Surrogate-model predictions

Ir3Si4(100)/CuSbS2(001) / ML-estimated r2SCAN+rVV10 (remark: this method failed a lab check: work of separation) / work of separation W_sep 2.1 J/m2
Pd(100)/TbPO4(110) / ML-estimated r2SCAN+rVV10 (remark: this method failed a lab check: work of separation) / work of separation W_sep 0.9 J/m2
C2/m CoGe(001) on Fm-3m NdS(100) / ML-estimated r2SCAN+rVV10 / work of separation W_sep 2.3 J/m2
HoTe(100)/K2PtCl4(001) / ML-estimated r2SCAN+rVV10 (remark: this method failed a lab check: work of separation) / work of separation W_sep 0.4 J/m2
Pnma TiSi(110) on Fm-3m NaBr(110) / ML-estimated r2SCAN+rVV10 (remark: this method failed a lab check: work of separation) / work of separation W_sep 0.5 J/m2
Ir(110)/PtO2(010) / ML-estimated r2SCAN+rVV10 (remark: this method failed a lab check: work of separation) / work of separation W_sep 3.4 J/m2
Sn(100)/HgCdO2(11-1) / ML-estimated r2SCAN+rVV10 (remark: this method failed a lab check: work of separation) / work of separation W_sep 1 J/m2
AgAlTe2(110)/KPrO2(10-14) / ML-estimated r2SCAN+rVV10 / work of separation W_sep 0.6 J/m2
Pb(111)/TiSi2(021) [Cmcm] / ML-estimated r2SCAN+rVV10 / work of separation W_sep 1.4 J/m2
P63/mmc Tc(0001) on P63/mmc Al5C3N(0001) / ML-estimated r2SCAN+rVV10 (remark: this method failed a lab check: work of separation) / work of separation W_sep 2.2 J/m2
NbSi2(0001)/Fe(110) / ML-estimated r2SCAN+rVV10 / work of separation W_sep 4.9 J/m2
Nb3Au(111)/MgBr2(0001) / ML-estimated r2SCAN+rVV10 (remark: this method failed a lab check: work of separation) / work of separation W_sep 0.5 J/m2
AgMg(110) bonded to Si-terminated A15-type Mo3Si(110) / ML-estimated r2SCAN+rVV10 (remark: this method has passed no lab check, and failed one on pairs that react) / work of separation W_sep 2.1 J/m2
MgTiO3(0001)/BaSnF6(11-20) / ML-estimated r2SCAN+rVV10 / work of separation W_sep 0.6 J/m2
Au(001) bonded to HfO2(110) (polar orthorhombic hafnia type) / ML-estimated r2SCAN+rVV10 (remark: this method failed a lab check: a work of adhesion's change between two substrates) / work of separation W_sep 1.1 J/m2
Al(111)/TaSb2(10-1) / ML-estimated r2SCAN+rVV10 / work of separation W_sep 1 J/m2